Properties predicted by machine learning for real and hypothetical materials.

ML-r2SCAN meta-GGA run on Ca4SiSb (space group P4/mmm, no. 123), (210) facet finished: electron work function = 2.72 eV
ML-r2SCAN meta-GGA run on ZrTi2Si (space group P42/n, no. 86), (111) facet finished: electron work function = 3.71 eV
ML-r2SCAN meta-GGA run on LaMg2PtSi (space group I4mm), (112) surface finished: electron work function = 3.66 eV
ML-DFT (PBEsol) run on SmCuBi2 (space group P4/nmm), (110) surface finished: electron work function = 4.00 eV
ML-r2SCAN meta-GGA run on NbVIn4Ir4 (space group P-4m2, no. 115), (001) facet finished: electron work function = 4.02 eV
ML-r²SCAN+rVV10 run on ZrPt2N (space group Cmmm, no. 65), (151) facet finished: electron work function = 4.51 eV
ML-r2SCAN meta-GGA run on YCr2SiC (space group Cmcm, no. 63), (001) facet finished: electron work function = 3.48 eV
ML-r2SCAN meta-GGA run on CoAs4 (space group P21/c, no. 14), (131) facet finished: electron work function = 4.88 eV
ML-r2SCAN meta-GGA run on Sc2Ru2C (space group R-3m, no. 166), (01-15) facet finished: electron work function = 3.82 eV
ML-r2SCAN meta-GGA run on Cr3C2 (space group P-31m, no. 162), (2-1-12) facet finished: electron work function = 4.31 eV
ML-r2SCAN meta-GGA run on Ti4Ni2C (space group Fd-3m, no. 227), (310) facet finished: electron work function = 3.69 eV
ML-RPBE run on Mg5Au6 (space group Immm), (100) surface finished: electron work function = 4.00 eV
ML-r2SCAN meta-GGA run on Er3Sc2C2Se2 (space group Cmmm, no. 65), (010) facet finished: electron work function = 3.43 eV
ML-r2SCAN meta-GGA run on Y5AlSb4 (space group I4/m, no. 87), (102) facet finished: electron work function = 3.83 eV
ML-r²SCAN+rVV10 run on Ag4In5 (space group Cmmm, no. 65), (010) facet finished: electron work function = 4.25 eV
ML-r2SCAN meta-GGA run on Y10RhV3 (space group P63/mmc, no. 194), (0001) facet finished: electron work function = 3.00 eV
ML-r2SCAN meta-GGA run on Ni5Cu3 (space group Cmmm), (151) surface finished: electron work function = 4.79 eV
ML-r2SCAN meta-GGA run on LaCo12Si2 (space group R3m, no. 160), (0001) facet finished: electron work function = 3.14 eV
ML-r²SCAN+rVV10 run on BaAg2Bi2 (space group P4/nmm, no. 129), (001) facet finished: electron work function = 4.04 eV
ML-r2SCAN meta-GGA run on W3Ru2N (space group P4132), (211) surface finished: electron work function = 4.38 eV
ML-r2SCAN meta-GGA run on LaAlSi2 (space group P-6m2, no. 187), (21-30) facet finished: electron work function = 3.68 eV
ML-r2SCAN meta-GGA run on Cu2In3Sn (space group R3m, no. 160), (01-15) facet finished: electron work function = 4.18 eV
ML-DFT (PBEsol) run on Ta5Ag (space group P4/mmm, no. 123), (110) facet finished: electron work function = 4.69 eV
ML-r2SCAN meta-GGA run on AgMg6 (space group P63/m, no. 176), (0001) facet finished: electron work function = 3.84 eV